Pd3Zn23 (P-6), (11-21) surface / ML-DFT (PBEsol) / surface energy: 1.1 J m⁻²
MnAl/a-ZrO2 stack / ML-DFT (r2SCAN) (remark: a learned potential made the glass; this method failed a lab check) / effective work function: 3.7 eV